Formula	Symmetry	System	Theory	Remark	Result
K5Pd7Sc5Te19	Pm	-	ML-r2SCAN+rVV10	-	net magnetization 0.000 μ_B/atom
Ac10Ni2C3N10O10	Cmmm	-	ML-r2SCAN shifted to the HSE06 gap	-	direct absorption onset at α = 1 μm⁻¹ 2.51 eV
La4MnB14	C222	-	ML-DFT (r2SCAN)	-	optical reflectivity R at 650 nm 43.4 %
Zr3VPt12	P4/mmm	-	ML-DFT (r2SCAN)	-	calculated density 17.4 g/cm³
LaMnCuC	P4/nmm	-	ML-DFT (r2SCAN)	-	K/G 2.17
Y5Mo3O16	R-3m	-	ML-DFT (r2SCAN)	-	net magnetization 0.057 μ_B/atom
Ni2Rh2Au3Ge	P6/mmm	-	ML-r2SCAN+rVV10	-	cohesive energy per atom 4.59 eV/atom
Y6Pd6S10O5	P3	Mn on Pd's site, in the growth that favours it most	ML-r2SCAN with HSE06 band edges	further charges may be stable	ΔE_f(q = +1) with the Fermi energy at the VBM -0.11 eV
Ga2FeSbMoPtO12	R-3m	-	ML-r2SCAN+U	-	logarithmic derivative of the magnetic moment with respect to volume 0.10
TiCo6Zn5	Cmmm	-	ML-DFT (r2SCAN)	-	C_abs/V of a small sphere in water (700–1350 nm) 4.95 μm²/μm³
BeSnSb2	P-4m2	-	ML-r2SCAN+rVV10	-	interband contribution to ε_2 at 1.5 eV 8.9
ScTaV2O6	R3	-	ML-r2SCAN+U shifted to the HSE06 gap	-	refractive index for 589 nm light polarised normal to the c axis 2.64
C27H34N6RuSi3	R3	-	ML-r2SCAN+SOC	-	CB spin splitting 0.3 meV
FeRuSbO6	P-31c	-	ML-r2SCAN+U	-	phonon free energy F_ph(100 K) 70.0 meV/atom
Hg2As3Cl	C2/c	-	ML-r2SCAN+rVV10 shifted to the HSE06 gap	-	direct absorption onset at α = 10 μm⁻¹ 2.22 eV
Al6H6AgLiGe4	P21/c	-	ML-r2SCAN+rVV10	-	m*_h,∥c 1.03 m0